Task: estimate the ML-r²SCAN+rVV10 with HSE06 band edges result for monolayer SnSe2 on TaS2 (remark: this method failed a lab check).
Answer: φBn 0.92 eV

Q: What does ML-r²SCAN+rVV10 with HSE06 band edges give for monolayer SnSe on Cu(110) (remark: this method failed a lab check)?
A: The φBn is 0.56 eV.

Q: What does ML-r²SCAN+rVV10 with HSE06 band edges give for the Ta (100)/monolayer ZrS₂ junction (remark: this method failed a lab check)?
A: The φBn is 0.66 eV.

Q: What does ML-r²SCAN+rVV10 with HSE06 band edges give for the HfSiS/monolayer PtS₂ junction (remark: this method failed a lab check)?
A: The φBn is 0.66 eV.

Q: What does ML-r²SCAN+rVV10 with HSE06 band edges give for the ZrTe₂/monolayer GaS junction (remark: this method failed a lab check)?
A: The φBn is 1.41 eV.

Task: estimate the ML-r²SCAN+rVV10 with HSE06 band edges result for the Cd (0001)/monolayer PdSe₂ junction (remark: this method failed a lab check).
Answer: φBn 0.60 eV

Q: What does ML-r²SCAN+rVV10 with HSE06 band edges give for the Mg (10-10)/monolayer MoS₂ junction (remark: this method failed a lab check)?
A: The φBn is 0.35 eV.

Task: estimate the ML-r²SCAN+rVV10 with HSE06 band edges result for monolayer HfS2 on ZrTe2 (remark: this method failed a lab check).
Answer: φBn 0.29 eV

Q: What does ML-r²SCAN+rVV10 with HSE06 band edges give for the Td-WTe₂/monolayer PtSe₂ junction (remark: this method failed a lab check)?
A: The φBn is 0.74 eV.

Task: estimate the ML-r²SCAN+rVV10 with HSE06 band edges result for monolayer Bi2Te3 on Pt(110) (remark: this method failed a lab check).
Answer: φBn -0.45 eV

Task: estimate the ML-r²SCAN+rVV10 with HSE06 band edges result for the In (001)/monolayer MoS₂ junction (remark: this method failed a lab check).
Answer: φBn 0.34 eV

Task: estimate the ML-r²SCAN+rVV10 with HSE06 band edges result for the RuAl (110)/monolayer SnO junction (remark: this method failed a lab check).
Answer: φBn 1.87 eV

Task: estimate the ML-r²SCAN+rVV10 with HSE06 band edges result for the Zr (0001)/monolayer MoTe₂ junction (remark: this method failed a lab check).
Answer: φBn 0.58 eV

Q: What does ML-r²SCAN+rVV10 with HSE06 band edges give for monolayer WSi2N4 on Ni(111) (remark: this method failed a lab check)?
A: The φBn is 0.78 eV.

Q: What does ML-r²SCAN+rVV10 with HSE06 band edges give for monolayer InSe on Zn(10-10) (remark: this method failed a lab check)?
A: The φBn is 0.24 eV.

Task: estimate the ML-r²SCAN+rVV10 with HSE06 band edges result for the Td-MoTe₂/monolayer phosphorene junction (remark: this method failed a lab check).
Answer: φBn 0.93 eV

Task: estimate the ML-r²SCAN+rVV10 with HSE06 band edges result for the Mo (111)/monolayer MoTe₂ junction (remark: this method failed a lab check).
Answer: φBn 0.63 eV

Q: What does ML-r²SCAN+rVV10 with HSE06 band edges give for the Zn (10-10)/monolayer GeSe junction (remark: this method failed a lab check)?
A: The φBn is 0.85 eV.

Task: estimate the ML-r²SCAN+rVV10 with HSE06 band edges result for monolayer ZrNCl on Cd(0001) (remark: this method failed a lab check).
Answer: φBn 0.12 eV

Q: What does ML-r²SCAN+rVV10 with HSE06 band edges give for the Au (110)/monolayer WSSe (Se side down) junction (remark: this method failed a lab check)?
A: The φBn is 0.90 eV.

Task: estimate the ML-r²SCAN+rVV10 with HSE06 band edges result for the AuAl₂ (111)/monolayer ZrS₂ junction (remark: this method failed a lab check).
Answer: φBn 0.36 eV

Q: What does ML-r²SCAN+rVV10 with HSE06 band edges give for the Tl (0001)/monolayer PdS₂ junction (remark: this method failed a lab check)?
A: The φBn is 0.43 eV.

Q: What does ML-r²SCAN+rVV10 with HSE06 band edges give for the Cr (100)/monolayer SnSe₂ junction (remark: this method failed a lab check)?
A: The φBn is 0.36 eV.

Task: estimate the ML-r²SCAN+rVV10 with HSE06 band edges result for the Mo (110)/monolayer WS₂ junction (remark: this method failed a lab check).
Answer: φBn 0.75 eV

Q: What does ML-r²SCAN+rVV10 with HSE06 band edges give for the Cu (110)/monolayer ZrS₃ junction (remark: this method failed a lab check)?
A: The φBn is 0.22 eV.

Q: What does ML-r²SCAN+rVV10 with HSE06 band edges give for monolayer WSSe (Se side down) on TiC(100) (remark: this method failed a lab check)?
A: The φBn is 1.20 eV.

Q: What does ML-r²SCAN+rVV10 with HSE06 band edges give for the PdBi₂/monolayer ZrNCl junction (remark: this method failed a lab check)?
A: The φBn is 0.14 eV.

Q: What does ML-r²SCAN+rVV10 with HSE06 band edges give for the Ir (110)/monolayer h-BN junction (remark: this method failed a lab check)?
A: The φBn is 2.42 eV.

Task: estimate the ML-r²SCAN+rVV10 with HSE06 band edges result for the Ti (0001)/monolayer MoSe₂ junction (remark: this method failed a lab check).
Answer: φBn 0.78 eV

Task: estimate the ML-r²SCAN+rVV10 with HSE06 band edges result for monolayer α-In2Se3 (tetrahedral In down) on TiTe2 (remark: this method failed a lab check).
Answer: φBn 1.00 eV

Q: What does ML-r²SCAN+rVV10 with HSE06 band edges give for the Sc (10-10)/monolayer h-BN junction (remark: this method failed a lab check)?
A: The φBn is 1.56 eV.